Properties predicted by machine learning for materials that may not exist (not calculations).

Within ML-DFT (r2SCAN), ordered Ba0.5Ca0.5Ge2 (space group Immm) is found to have an average linear thermal expansivity at T = 300 K of 20.3 ppm/°C.

Within ML-r2SCAN, quasi-harmonic to first order, Hf2Ir5La2Al (space group P4/mbm) is found to have an αV/3 at 300 K (r2SCAN) of 8.8 ppm/°C.

Within ML-r2SCAN, quasi-harmonic to first order, NiTaTe4Y3 (space group P3) is found to have an αV/3 at 300 K (r2SCAN) of 11.9 ppm/°C.

InPSbSc (space group P21) was studied in ML-r2SCAN+rVV10, where its average linear thermal expansivity at T = 300 K equals 9.2 ppm/°C.

Cs2O7W2 (space group I41/a) was studied in ML-r2SCAN+U, where its average linear thermal expansivity at T = 300 K equals 19.2 ppm/°C.

Ba2Al2O5 (space group Imma) was studied in ML-DFT (r2SCAN), where its average linear thermal expansivity at T = 300 K equals 11.0 ppm/°C.

SnS (space group P42/mmc) was studied in ML-DFT (r2SCAN), where its average linear thermal expansivity at T = 300 K equals 19.8 ppm/°C.

AgGaO2 (space group R-3m) was studied in ML-DFT (r2SCAN), where its average linear thermal expansivity at T = 300 K equals 8.0 ppm/°C.